About these data: all values are estimated by a machine-learned model of the named method and are neither calculated nor measured. Some random noise has been added.

With exchange and correlation described by ML-r2SCAN+rVV10, the relaxed separation work (lower of the values for leaving the impurity on the film or on the substrate) for the V(110)/X1 oxyorthosilicate-type La2SiO5(-101) junction incorporating 1.4e15 F atoms per square centimetre (remark: this method failed a lab check: a work of adhesion's change between two substrates) is about 0.8 J/m2.
For an interface holding a sheet density of 1.1e15 Cr atoms per cm² between In(101) and Mo-ended cubic perovskite-type SrMoO3(001) (remark: not checked against measurements), ML-r2SCAN gives the relaxed work of separation as 2.6 J/m².
According to ML-r2SCAN+rVV10, the relaxed separation work (lower of the values for leaving the impurity on the film or on the substrate) for the Pt(111)/spinel-type MgAl2O4(001) interface after the addition of 13.8 atoms of B per square nanometre (remark: this method failed a lab check: a work of adhesion's change between two substrates) equals about 0.7 J/m².
We report the ML-r2SCAN+rVV10 relaxed work of separation (cost per unit area of detaching the film, with the impurity on the more favourable face) for Mg(0001) on HfO2(-111) (baddeleyite structure) with 12.6 atoms/nm² of B where the two meet (remark: this method failed a lab check: a work of adhesion's change between two substrates) as 0.7 J/m².
Modelling the Sb(0001)/LaPO4(010) (monazite structure) junction incorporating H at a dose of 3.1e14 cm^-2 (remark: not checked against measurements) with ML-r2SCAN, one finds that the interfacial work of separation is 0.11 J/m2.
For the relaxed work of separation of Pb(111) bonded to rock salt-type MgO(110) with Cl impurities at 2.7e14 cm⁻² in between (remark: this method failed a lab check: a work of adhesion's change between two substrates), ML-r2SCAN+rVV10 yields 1.3 J/m2.
In the ML-r2SCAN description of an overlayer of CuPd(110) on ZnGa2O4(001) (spinel structure) with a sheet density of 2.9e14 N atoms per cm² at the buried interface (remark: not checked against measurements), the interfacial work of separation is about 1.1 J/m².
With ML-r2SCAN, the relaxed work of adhesion for the TiN(001)/V2C(110) (ζ-Fe2N structure) boundary decorated with Cl at a dose of 5.5e14 cm^-2 (remark: not checked against measurements) is about 0.19 J/m2.
If you need the interfacial work of separation for the interface between Ta(110) and rock salt-type NaCl(001) containing an amount of Mn equivalent to 0.45 ML (remark: not checked against measurements), ML-r2SCAN gives 0.5 J/m².
Note that the ML-r2SCAN interfacial work of separation (both surfaces relaxed, impurity retained by the one that binds it more strongly) for Ru(0001)/C-ended ζ-Fe2N-type W2C(110) with B at a dose of 1.3e15 cm^-2 between film and substrate (remark: not checked against measurements) is about 3.2 J/m².
Note that the ML-r2SCAN relaxed separation energy per unit area for Re(0001) on TaN-ended TaN(11-21) (ε-TaN structure) with B at 3.8 atoms per nm² trapped beneath the film (remark: not checked against measurements) is about 3.63 J/m2.
The ML-r2SCAN interfacial work of separation for the Mo(110)-on-BaO-ended cubic perovskite-type BaTiO3(001) interface carrying 12.6 atoms/nm² of S (remark: not checked against measurements) is 0.06 J/m2.
The entry for the Cu(111)-on-B-ended TaB2(0001) (aluminium diboride structure) interface carrying Cr at 0.62 monolayer coverage (remark: this method has passed no lab check, and failed one on pairs that react) records the ML-r2SCAN+rVV10 relaxed separation work (lower of the values for leaving the impurity on the film or on the substrate) as 3.9 J/m².
